# Properties predicted by machine learning for real and hypothetical materials

## film of MoP (10-10) (P-6m2) on ScB12 (110) (Fm-3m), coincidence cell 2
ML-r2SCAN+rVV10 results
remark: this method failed a lab check
W_sep: 3.06 J m⁻²

## film of Er2O2Se (01-11) (P-3m1) on LaYO3 (100) (Pnma)
ML-r2SCAN+rVV10 results
remark: this method failed a lab check
W_sep: 1.27 J m⁻²